# Neural-network predictions for known or invented materials

(11-1)-oriented monoclinic LaSc3Al4O12 surface (C2/c, No. 15) | ML-r²SCAN | isotropic part of the surface stress tensor (positive for tension): 1.45 N/m
(110)-oriented monoclinic Lu2Sr2O5 surface (C2/c, No. 15) | ML-r²SCAN | isotropic part of the surface stress tensor (positive for tension): 0.22 N/m